Machine-learning estimates for real and hypothetical materials (not first-principles results):

Crystal	Symmetry	System	Functional	Remark	Result
monoclinic La3BiAsO	P2_1/m, monoclinic	-	ML-DFT-r2SCAN	-	estimated band gap 0.0 eV
P6/mmm SrPd5(10-10) on C2/m As2Te3(100)	-	-	ML-r2SCAN+rVV10	this method failed a lab check	work of separation 2.2 J/m²
tetragonal Sc4Co3Ru (001) surface	P4/mmm, tetragonal	-	ML-DFT-r2SCAN	-	work function 3.6 eV
orthorhombic ZrSnS3	Pnma, orthorhombic	aluminum atom occupying a zirconium lattice site	ML-r2SCAN+rVV10 with HSE06 band edges	further charges may be stable	transition level above valence band (0/-1) 0.1 eV
Pbcn W2C(101) on Fm-3m SrSe(100)	-	-	ML-r2SCAN+rVV10 with HSE06 band edges	this method failed a lab check	electron barrier 0.6 eV
melt-quenched amorphous Ti15.2Ge10.6Ta6.5O67.7	-	-	ML-r2SCAN with HSE06's shift	a learned potential made the glass; this method failed a lab check	estimated Tauc gap 4.4 eV
Tm2Si2O7/GaN	-	-	ML-r2SCAN with hybrid band edges	a learned potential made the glass; this method failed a lab check; 4f levels left out	electron barrier 2.8 eV
hexagonal ErPdTl (10-10) surface	P-62m, hexagonal	-	ML-DFT-r2SCAN	-	surface energy 1.2 J/m²